Surrogate-model predictions

[ML-HSE] wurtzite ZnO (P63mc), N on O's site next to Te on O's site (remark: shallow levels aren't counted): (+3/+2) triple donor level above the valence band = 0.33 eV
[ML-predicted HSE] rutile GeO₂ (No. 136), defect pair of a Cu interstitial and a Cu interstitial (remark: shallow levels aren't counted): (+1/0) donor level above the valence band = 3.37 eV
[ML-estimated HSE] InGaZnO4 (P2/m), Sr on Ga's site next to Sr on Zn's site, an ordered alloy (remark: shallow levels aren't counted): (+1/0) donor level above the valence band = 0.55 eV
[estimated HSE] BN (F-43m), Be on B's site next to Fe on B's site (remark: shallow levels aren't counted): (-1/-2) double acceptor level above the valence band = 4.8 eV
[ML-estimated HSE] baddeleyite-type HfO₂, defect pair of a P substitutional on Hf and a Si substitutional on O (remark: shallow levels aren't counted): (+7/+5) transition level above the valence band = 1.38 eV
[ML-predicted HSE] bixbyite In2O3 (Ia-3), Si on In's site next to Te on O's site (remark: shallow levels aren't counted): (+3/+1) transition level above the valence band = 1.18 eV
[estimated HSE] wurtzite GaN, defect pair of a Br substitutional on N and a F substitutional on N (remark: shallow levels aren't counted): (+2/0) transition level above the valence band = 2.89 eV
[estimated HSE] rutile SnO₂ (No. 136), defect pair of a C substitutional on O and a Cl interstitial (remark: shallow levels aren't counted): (+6/+5) transition level above the valence band = 0.41 eV